Predictions of a model fitted to DFT for materials that may not exist.

formula  theory  remark  electron barrier [eV]
cubic PdCu3 (100)/orthorhombic BaTiO3 (100) Schottky contact  ML-r2SCAN+rVV10 with HSE06 band edges  this method failed a lab check  0.28
TiSi2 (010) [Fddd]/ilmenite-type CaSnO3 (01-12) Schottky contact  ML-r2SCAN+rVV10 with HSE06 band edges  this method failed a lab check  0.72
orthorhombic SrRuO3 (100)/monoclinic As2Te3 (001) Schottky contact  ML-r2SCAN+rVV10 with HSE06 band edges  this method failed a lab check  0.27
rhombohedral Ti8C5 (01-12)/cubic GaSb (100) Schottky contact  ML-r2SCAN+rVV10 with HSE06 band edges  this method failed a lab check  0.44
δ-NbN (100)/cubic ZnGa2O4 (100) Schottky contact  ML-r2SCAN+rVV10 with HSE06 band edges  this method failed a lab check  0.58
tetragonal Sr2Nb5O9 (001)/hexagonal K3P (10-10) Schottky contact  ML-r2SCAN+rVV10 with HSE06 band edges  this method failed a lab check  -0.05
tetragonal Mn2Au (001)/6H SiC (10-10) Schottky contact  ML-r2SCAN+rVV10 with HSE06 band edges  this method failed a lab check  1.56
tetragonal WSi2 (110)/cubic ZnSe (110) Schottky contact  ML-r2SCAN+rVV10 with HSE06 band edges  this method failed a lab check  0.80
hexagonal Ta4AlC3 (0001)/orthorhombic AlGaN2 (100) [wurtzite (11-20)] Schottky contact  ML-r2SCAN+rVV10 with HSE06 band edges  this method failed a lab check  1.48
cubic Co2MnSi (211)/rhombohedral MgCN2 (01-12) Schottky contact  ML-r2SCAN+rVV10 with HSE06 band edges  this method failed a lab check  2.16
cubic NiAl (110)/hexagonal ZnO (10-10) Schottky contact  ML-r2SCAN+rVV10 with HSE06 band edges  this method failed a lab check  -0.01
tetragonal Mo3B2 (201)/orthorhombic Pb3O4 (100) Schottky contact  ML-r2SCAN+rVV10 with HSE06 band edges  this method failed a lab check  0.13